Machine-learning estimates, not calculations

Pm-3m Sc3InN(100) on Pm-3m TiTc(100) by surrogate r²SCAN+rVV10 => work of separation 5.01 J/m²
TiSi(110) covered by HoS(100) by surrogate r²SCAN+rVV10 => work of separation 1.46 J/m²
WS$_2$(0001) covered by ErSb(100) by surrogate r²SCAN+rVV10 (remark: this method failed a lab check: work of separation) => work of separation 0.41 J/m²
Pnma SrRuO3(010) on Pm-3m ThTe(100) by surrogate r²SCAN+rVV10 => work of separation 6.38 J/m²
BaWO$_4$(001) covered by PtSn$_2$(111) by surrogate r²SCAN+rVV10 (remark: this method failed a lab check: work of separation) => work of separation 0.4 J/m²
TbN(100) covered by ZnSe(100) by surrogate r²SCAN+rVV10 => work of separation 1.04 J/m²
Fd-3m NdMg2(100) on P6/mmm NdGa2(10-12) by surrogate r²SCAN+rVV10 => work of separation 2.28 J/m²
P4/nmm LaCuOS(102) on Pm-3m KZnF3(100) by surrogate r²SCAN+rVV10 => work of separation 1.11 J/m²
Co(0001)/V$_2$C(111) (ζ-Fe2N type) interface by surrogate r²SCAN+rVV10 (remark: this method has passed no lab check, and failed one on pairs that react) => work of separation 3.9 J/m²
PrPt$_2$(100) covered by Pd$_4$S(110) by surrogate r²SCAN+rVV10 => work of separation 3.58 J/m²
ErAs(100) covered by α-W(111) by surrogate r²SCAN+rVV10 => work of separation 2.53 J/m²
Fm-3m Ag(100) on P4/mbm YB4(110) by surrogate r²SCAN+rVV10 => work of separation 2.3 J/m²
VRh$_3$(100) covered by TiRe(100) by surrogate r²SCAN+rVV10 => work of separation 5.68 J/m²
I41md TaAs(103) on Ibam Ti6Ge5(010) by surrogate r²SCAN+rVV10 => work of separation 2.54 J/m²
V(100) covered by Co$_2$FeGa(100) by surrogate r²SCAN+rVV10 => work of separation 4.96 J/m²
P63/mmc Tc(0001) on I4/mcm Co2B(101) by surrogate r²SCAN+rVV10 => work of separation 5.15 J/m²
Ag(100) covered by TiAl(001) by surrogate r²SCAN+rVV10 => work of separation 3.61 J/m²
Re(0001)/SnO(001) (litharge type) interface by surrogate r²SCAN+rVV10 (remark: this method failed a lab check: a work of adhesion's change between two substrates) => work of separation 1.62 J/m²
Fe(110)/MgB$_2$(10$\bar{1}$1) (aluminium diboride type) interface by surrogate r²SCAN+rVV10 (remark: this method has passed no lab check, and failed one on pairs that react) => work of separation 4.01 J/m²
Cr$_2$O$_3$(0001) covered by hexagonal C(0001) by surrogate r²SCAN+rVV10 (remark: this method failed a lab check: work of separation) => work of separation 0.45 J/m²
Mg(0001)/SiC(110) (zinc blende structure) interface by surrogate r²SCAN+rVV10 (remark: this method failed its lab check) => work of separation 2.2 J/m²
CrN(100) covered by TiB$_2$(10$\bar{1}$1) by surrogate r²SCAN+rVV10 (remark: this method failed a lab check: work of separation) => work of separation 2.46 J/m²
V$_8$N(100) covered by TmIn$_3$(100) by surrogate r²SCAN+rVV10 => work of separation 3.44 J/m²
Cu$_3$Ge(001) covered by RuAl(100) by surrogate r²SCAN+rVV10 => work of separation 4.02 J/m²